A machine-learned model estimated all of the following values to approximate the stated functional; they are not calculations or measurements. Some random noise has been added.

System: the Mo(110)/HfO2(111) (baddeleyite structure) interface with Cr at 1/4 monolayer coverage (remark: this method failed a lab check: a work of adhesion's change between two substrates); functional: ML-predicted r2SCAN+rVV10; work of separation (relaxed, with the impurity staying on whichever surface gives the lower energy): 1.4 J/m2.
Checked the ML-predicted HSE06 defect-pair binding energy (all species neutral, positive for attraction) for the Mo_i defect and Mg at a site normally held by Si on neighbouring sites in Si and got about 2.01 eV.
The ML-predicted r2SCAN data give the relaxed separation work for TiN(001) in contact with HfSi(111) (FeB structure) across an interface containing F at a dose of 8.3e14 cm^-2 (remark: not checked against measurements) as 0.7 J/m2.
What does ML-predicted r2SCAN give for the minimum segregation energy (interface minus semiconductor interior, at the most favourable site) of the Bi-on-Ge substitution at the interface between CaSi and Ge(110) (remark: an idealized interface)? -0.72 eV.
The ML-predicted r2SCAN result for the energy of segregation (dopant at the optimal interface site minus dopant in the semiconductor) of substitutional S at the interface that Ge(001) forms with Ca (remark: an idealized interface) is -4.8 eV.
For In(101) in contact with rock salt-type LiF(110) across an interface containing an amount of C equivalent to 0.71 ML (remark: not checked against measurements), we find the ML-predicted r2SCAN separation energy per unit area (after relaxation, impurity kept on the side that minimizes the energy) to be 0.5 J/m².
Note on a single F interstitial in the first coordination shell of Cr on the Si sublattice in SiGe, ordered as zinc blende (the real alloy is random): neutral binding energy (referenced to the two isolated neutral defects, positive if pairing is favoured) with ML-predicted HSE06 is about 1.3 eV.
Turning to a vacant site bordered by one Sb and three P in substitutional positions in Ge, the ML-predicted HSE06 total neutral-cluster binding energy amounts to 5.8 eV.
Property: relaxed adhesion energy (work per area to split the interface, minimized over which surface keeps the impurity); system: RuAl(110) in contact with LaScO3(001) (orthorhombic perovskite structure) across an interface containing Si at 9.7 atoms per nm² (remark: this method failed a lab check: a work of adhesion's change between two substrates); ML-predicted r2SCAN+rVV10 value: 2.03 J/m².
Our ML-predicted r2SCAN estimate of the minimum segregation energy (interface minus semiconductor interior, at the most favourable site) for Na at an interstitial site at the SiGe(110) face beneath a layer of TiAl (remark: an idealized interface) is -1.6 eV.
ML-predicted r2SCAN solute segregation energy (energy with the dopant at its preferred interface site less that with it in the semiconductor) for an interface between YS and Si(111) containing Te substituting for Si (remark: an idealized interface): -1.61 eV.
ML-predicted HSE06 | Si substituting for O in the first coordination shell of a single Sn atom replacing Ga in β-Ga2O3 | pair dissociation energy (energy needed to split the neutral pair into isolated neutral defects) | 0.9 eV
We report the ML-predicted HSE06 neutral binding energy (referenced to the two isolated neutral defects, positive if pairing is favoured) for interstitial Cl adjacent to the B_i defect in GaAs (F-43m) as 1.9 eV.
Checked the ML-predicted r2SCAN+rVV10 relaxed separation work (lower of the values for leaving the impurity on the film or on the substrate) for the Rh(001)/Ga2O3(11-20) (corundum structure) interface after the addition of 1 ML of C (remark: this method failed a lab check: a work of adhesion's change between two substrates) and got about 1.0 J/m2.
The predicted relaxed separation work (lower of the values for leaving the impurity on the film or on the substrate) for Na(110) on SnO(001) (litharge structure) with Cl at a coverage of 1.00 ML trapped beneath the film (remark: not checked against measurements), using ML-predicted r2SCAN, is 0.2 J/m².
This section concerns a complex of an interstitial N atom and N on the Ge sublattice at nearest-neighbour separation in SiGe, ordered as zinc blende (the real alloy is random), whose pair stabilization energy (energy saved by combining two neutral defects into a neutral complex) in ML-predicted HSE06 is about 2.6 eV.
ML-predicted r2SCAN+rVV10 predicts the relaxed separation work for Co(0001) bonded to ThO2(111) (fluorite structure) with N impurities at 6.3e14 cm⁻² in between (remark: this method failed a lab check: a work of adhesion's change between two substrates) to be 0.7 J/m².
